# ML estimates for possibly hypothetical materials

Within ML-DFT-r2SCAN, tetragonal NaCrTeF2 (P4/mmm) is found to have a single-crystal elastic constant C12 of 41 GPa.
TiRh6Al5 (Cmmm) was studied in ML-DFT-r2SCAN, where its opaque-surface solar absorptance α_sol equals 48.6 %.
Within ML-DFT-r2SCAN, orthorhombic PdSbO4 (Pnc2) is found to have a N(EF) of 0.143 per eV per atom.
trigonal ScCl3 (scandium chloride) (P-31m) was studied in ML-r2SCAN+rVV10 and r2SCAN, where its hole Fröhlich coupling constant equals 3.7.
Within ML-DFT-r2SCAN, orthorhombic CuMo3 (Immm) is found to have a DOS(EF) of 0.554 per eV per atom.
C15H13Br2VN3 (P-1) was studied in ML-r2SCAN+rVV10, where its cell volume per atom equals 10.9 Å^3/atom.
Within ML-DFT-r2SCAN, tetragonal CsMn8GaGeSe4 (P4/mmm) is found to have a Fröhlich polaron constant α of conduction electrons of 1.45.
triclinic Cu2C4N2H3SCl (P-1) was studied in ML-r2SCAN+rVV10 shifted to the HSE06 gap, where its photon energy hν at the 10 per micron onset of direct absorption equals 2.65 eV.